Estimates, from a fitted model

# ML-estimated stiffness coefficient C44 [GPa]; ML-estimated volume per atom [Å^3]; ML-estimated enthalpy of formation [eV atom⁻¹]
Yb$_3$Hg$_2$: 25.7 29.1 -0.50
Rb2SeBr6: 9.4 32.4 -1.03
Nb$_{0.7}$V$_{0.3}$O$_2$: 84 11.21 -2.80
RbBrCl6: 4.29 29.7 -0.65
Ce3Fe29Ge4B10: 106 11.43 -0.29
ScAlPd: 56 17.43 -0.90
AlNi2W: 116 12.68 -0.27
HfRu$_2$: 71 16.01 -0.40